Machine-learning estimates, not calculations

Task: estimate the ML-predicted HSE06 result for Ru on Si's site next to interstitial H in 4H-SiC.
Answer: binding energy (positive if they attract) (between neutral defects) 1.98 eV

Task: estimate the estimated HSE06 result for Si atom at an interstitial site with charge +2 in polar orthorhombic HfO2.
Answer: rate-limiting migration barrier 1.79 eV